Machine-learning estimates, not calculations

crystal	space group	case	functional	result
hexagonal GaN	-	complex formed by a phosphorus atom occupying a nitrogen lattice site and an yttrium atom occupying a gallium lattice site	ML-estimated HSE06 hybrid DFT	pairing energy (P_N⁺ + Y_Ga⁰ ⇌ (P_N–Y_Ga)⁺, isolated defects minus complex) -0.18 eV
HfO2	Pca21	Se on O's site next to interstitial O	ML-estimated HSE06 hybrid DFT	pairing energy (Se_O⁰ + O_i⁰ ⇌ (Se_O–O_i)⁰, isolated defects minus complex) 1.28 eV
wurtzite AlN	P63mc	complex formed by a potassium interstitial defect and a lithium interstitial defect	ML-predicted HSE06 hybrid DFT	pairing energy (K_i⁻ + Li_i⁺ ⇌ (K_i–Li_i)⁰, isolated defects minus complex) 1.37 eV
diamond (C)	-	complex formed by a vanadium substitutional and a cobalt interstitial defect	estimated HSE06 hybrid DFT	pairing energy (vanadium_C⁰ + Co_i⁺ ⇌ (vanadium_C–Co_i)⁺, isolated defects minus complex) 1.04 eV
anatase TiO2	I41/amd	complex formed by a gallium atom occupying an oxygen lattice site and a nitrogen interstitial defect	ML-predicted HSE06 hybrid DFT	pairing energy (Fermi energy at mid-gap, isolated defects minus complex) -0.3 eV
monoclinic ZrO2	P21/c	Ge on Zr's site next to Se on O's site	ML-estimated HSE06 hybrid DFT	pairing energy (Ge_Zr⁰ + Se_O⁰ ⇌ (Ge_Zr–Se_O)⁰, isolated defects minus complex) 1.26 eV
diamond cubic Si	Fd-3m	complex formed by a chlorine substitutional and a sodium interstitial defect	ML-predicted HSE06 hybrid DFT	pairing energy (Cl_Si⁰ + Na_i⁺ ⇌ (Cl_Si–Na_i)⁺, isolated defects minus complex) 0.72 eV
β-Ga2O3	C2/m	As on O's site next to Mn on Ga's site	surrogate HSE06 hybrid DFT	pairing energy (As_O³⁺ + Mn_Ga⁰ ⇌ (As_O–Mn_Ga)³⁺, isolated defects minus complex) 0.99 eV
low quartz (SiO2)	-	complex formed by a copper interstitial defect and a nitrogen interstitial defect	surrogate HSE06 hybrid DFT	pairing energy (Cu_i²⁺ + N_i⁺ ⇌ (Cu_i–N_i)³⁺, isolated defects minus complex) -1.8 eV
4H-SiC	-	complex formed by a lutetium atom occupying a silicon lattice site and a vanadium atom occupying a silicon lattice site	ML-HSE06 hybrid DFT	pairing energy (Lu_Si⁰ + vanadium_Si⁺ ⇌ (Lu_Si–vanadium_Si)⁺, isolated defects minus complex) 0.51 eV
cubic Sc2O3	-	complex formed by the scandium vacancy and a chromium interstitial defect	ML-estimated HSE06 hybrid DFT	pairing energy (V_Sc³⁻ + Cr_i²⁺ ⇌ (V_Sc–Cr_i)⁻, isolated defects minus complex) 3.56 eV
cubic In2O3	-	complex formed by a sulfur atom occupying an oxygen lattice site and a tantalum atom occupying an indium lattice site	ML-HSE06 hybrid DFT	pairing energy (S_O²⁺ + Ta_In²⁺ ⇌ (S_O–Ta_In)⁴⁺, isolated defects minus complex) -1.23 eV
alpha-Ge	-	complex formed by a boron substitutional and a copper interstitial defect	estimated HSE06 hybrid DFT	pairing energy (B_Ge⁻ + Cu_i⁺ ⇌ (B_Ge–Cu_i)⁰, isolated defects minus complex) 0.39 eV
HfZrO4	Pc	complex formed by a lithium atom occupying a hafnium lattice site and a sulfur atom occupying an oxygen lattice site, chemically ordered alloy	ML-estimated HSE06 hybrid DFT	pairing energy (Li_Hf³⁻ + S_O²⁺ ⇌ (Li_Hf–S_O)⁻, isolated defects minus complex) 2.61 eV
2H-WSe2	-	complex formed by a gallium atom occupying a tungsten lattice site and a rhenium atom occupying a tungsten lattice site	surrogate HSE06 hybrid DFT	pairing energy (Fermi energy at the conduction band edge, isolated defects minus complex) 0.78 eV
hexagonal BN	-	complex formed by a phosphorus atom occupying a nitrogen lattice site and a tungsten atom occupying a boron lattice site	ML-estimated HSE06 hybrid DFT	pairing energy (P_N⁰ + W_B⁻ ⇌ (P_N–W_B)⁻, isolated defects minus complex) 2.45 eV